Compound; Space group; Functional; Electronic DOS at the Fermi energy [per eV per atom]
La₆Cr₂TeSe₃; C2/m, #12; ML-r2SCAN+rVV10; 0.487